Estimated by a model fitted to DFT

ML-estimated r2SCAN+rVV10 run on I4/mcm Ba3SiO5(001) on Pca21 HfO2(100) finished: ideal work of separation (W_sep) = 1.53 J m⁻²
ML-estimated r2SCAN+rVV10 run on R-3m KErS2(10-14)/I4/mmm Ba2SnO4(001) finished: ideal work of separation (W_sep) = 0.96 J m⁻²
ML-estimated r2SCAN+rVV10 run on Fd-3m Ti2C(100)/P-3m1 MgCl2(0001) (remark: this method failed a lab check: work of separation) finished: ideal work of separation (W_sep) = 0.4 J m⁻²
ML-estimated r2SCAN+rVV10 run on Fm-3m Pt(110) on Pnnm Ti2Se(100) finished: ideal work of separation (W_sep) = 5.09 J m⁻²
ML-estimated r2SCAN+rVV10 run on Im-3m Ta(110)/P42/nmc Zn3P2(100) (remark: this method failed a lab check: work of separation) finished: ideal work of separation (W_sep) = 3.2 J m⁻²
ML-estimated r2SCAN+rVV10 run on Fm-3m VN(100)/P21/m ZrTe3(001) finished: ideal work of separation (W_sep) = 0.76 J m⁻²
ML-estimated r2SCAN+rVV10 run on P4/mbm YB4(100)/Cmcm YGe3(001) finished: ideal work of separation (W_sep) = 2.35 J m⁻²
ML-estimated r2SCAN+rVV10 run on P42/n Nb3Si(110)/Fm-3m Au(110) finished: ideal work of separation (W_sep) = 3.78 J m⁻²
ML-estimated r2SCAN+rVV10 run on P63/mmc La(0001)/Pnma LaFeO3(110) (remark: this method failed a lab check: work of separation) finished: ideal work of separation (W_sep) = 2.26 J m⁻²
ML-estimated r2SCAN+rVV10 run on Pm-3m CuAu3(100)/Ibam SiSe2(010) (remark: this method failed a lab check: work of separation) finished: ideal work of separation (W_sep) = 0.61 J m⁻²
ML-estimated r2SCAN+rVV10 run on I41md NbP(101)/Cmcm BaPd(010) finished: ideal work of separation (W_sep) = 2 J m⁻²
ML-estimated r2SCAN+rVV10 run on Pm-3m NbO(100)/P213 CoSi(100) finished: ideal work of separation (W_sep) = 4.34 J m⁻²
ML-estimated r2SCAN+rVV10 run on Ce(001) coating on YAlO3(001) (orthorhombic perovskite structure) (remark: this method failed a lab check: a work of adhesion's change between two substrates) finished: separation work = 1.94 J m⁻²
ML-estimated r2SCAN+rVV10 run on I4/mcm W5Si3(100)/P-6m2 LiPd(0001) finished: ideal work of separation (W_sep) = 3.1 J m⁻²
ML-estimated r2SCAN+rVV10 run on Pnma SrNbO3(100)/I-42d CuBSe2(101) (remark: this method failed a lab check: work of separation) finished: ideal work of separation (W_sep) = 1.42 J m⁻²
ML-estimated r2SCAN+rVV10 run on Fm-3m Al(100) on Pm-3m YMg(111) finished: ideal work of separation (W_sep) = 2.33 J m⁻²
ML-estimated r2SCAN+rVV10 run on P42/mnm V8N(100)/P6/mmm VB2(10-12) finished: ideal work of separation (W_sep) = 5.36 J m⁻²
ML-estimated r2SCAN+rVV10 run on Fd-3m YPt2(110)/Pnma Ru2Si(001) finished: ideal work of separation (W_sep) = 3.85 J m⁻²
ML-estimated r2SCAN+rVV10 run on Cmce Ga(111)/P6/mmm LaCu2(0001) finished: ideal work of separation (W_sep) = 2.45 J m⁻²
ML-estimated r2SCAN+rVV10 run on Pnma Sb2Se3(100)/P-4m2 AlGaAs2(112) [zincblende (110)] finished: ideal work of separation (W_sep) = 0.4 J m⁻²
ML-estimated r2SCAN+rVV10 run on Fm-3m HoN(100) on C2/m MgV2O6(10-1) finished: ideal work of separation (W_sep) = 1.15 J m⁻²
ML-estimated r2SCAN+rVV10 run on Fm-3m Ac(111)/P63/mmc Sc2O2S(0001) (remark: this method failed a lab check: work of separation) finished: ideal work of separation (W_sep) = 0.94 J m⁻²
ML-estimated r2SCAN+rVV10 run on F-43m ZnSe(100)/C2/c Ba2ZnO3(001) finished: ideal work of separation (W_sep) = 1.09 J m⁻²
ML-estimated r2SCAN+rVV10 run on Pnma Ru2Si(001)/Fd-3m Si(110) (remark: this method failed a lab check: work of separation) finished: ideal work of separation (W_sep) = 4.59 J m⁻²